GaIn3P4 (space group P-43m, #215), Cr_Ga / ML-r2SCAN with HSE06 band edges (remark: further charges may be stable) / ε(0/+) − Ev: 0.38 eV
CeTi2B6 (space group Pbam, #55) / ML-r2SCAN / shear modulus G: 209 GPa
Mn3Fe3Co2Ge4 (space group R-3m) / ML-r2SCAN / predicted energy gap: 0.00 eV
NiLa/a-Al2O3 / ML-r2SCAN (remark: a learned potential made the glass; this method failed a lab check) / metal gate effective work function: 3.32 eV
KTa0.25Nb0.75O3/PbZr0.25Ti0.75O3 on GdScO3(001) / an ML model of a dielectric-dependent hybrid with spin–orbit coupling (remark: this method failed a lab check) / conduction band offset ΔEc (positive if lower in KTa0.25Nb0.75O3): 0.36 eV
two-layer CaHgP2Se6 slab / ML-r2SCAN+rVV10 (remark: this method failed a lab check) / work of separation W_sep: 0.250 J m⁻²
I4/mmm In(001) on Fm-3m BaTe(100) / ML-r2SCAN+rVV10 with HSE06 band edges (remark: this method failed a lab check) / n-type Schottky barrier height: 0.70 eV
TiZrPb2O8 (space group P31m, #157) / ML-r2SCAN+rVV10 / conduction-band effective mass: 0.46 m₀
marcasite-type osmium diantimonide (101) on a trigonal CaMg2As2(10-11) substrate / ML-r2SCAN+rVV10 (remark: this method failed a lab check) / W_sep: 0.95 J m⁻²
RbOsC2N2Cl (space group I4/mmm, #139) / ML-r2SCAN / predicted energy gap: 1.95 eV
Hf12O23 (space group Cm, #8) / ML-r2SCAN / isotopically pure average lattice thermal conductivity at room temperature (r2SCAN, BTE): 4.2 W/m·K
nickel(001)–hafnium carbide (001) interface / ML-r2SCAN+rVV10 (remark: this method failed a lab check) / W_sep: 3.36 J m⁻²
Cu3YBa2O6 (space group P4/mmm, #123) / ML-r2SCAN+U, with HSE06's ε∞ / static εr: 15.1
Re2Mg5K6H20 (space group R3, #146) / ML-HSE06 / predicted energy gap: 2.57 eV
Pt2CoFe (space group P4/mmm, #123), (001) surface / ML-r2SCAN / r²SCAN adsorption energy of O: 0.19 eV
GaLaN2 (space group P4/nmm, #129) / ML-r2SCAN / predicted energy gap: 0.15 eV
amorphous SiO2/HfO2 with an oxide layer of 50% Ti and 50% U / ML-r2SCAN (remark: a learned potential made the glass; this method failed a lab check; the HfO2 is largely crystalline) / Vth shift: -0.208 V
Hf15WO32 (space group P1), (012) surface, from the bulk band edges / ML-HSE06 / ionisation energy: 5.23 eV
Hf3Zr2Si4 (space group P41212) / ML-r2SCAN / predicted energy gap: 0.00 eV
PbHf0.25Ti0.75O3/SrSn0.75Ti0.25O3 on AgNbO3(001) / an ML model of a dielectric-dependent hybrid with spin–orbit coupling (remark: this method failed a lab check) / valence band offset ΔEv (positive if lower in SrSn0.75Ti0.25O3): 1.51 eV
SnTiCl6 (space group R3, #146) / ML-r2SCAN+rVV10 / conduction-band effective mass: 7.2 m₀
PdBiGa2La (space group I4/mmm, #139) / ML-HSE06 / predicted energy gap: 0.00 eV
cubic barium fluoride (111) on a palmierite-type strontium orthovanadate (0001) substrate / ML-r2SCAN+rVV10 (remark: this method failed a lab check) / W_sep: 0.64 J m⁻²
KSc(CO4)2·H2O (space group P21/c) / ML-r2SCAN / E_form: -1.85 eV per atom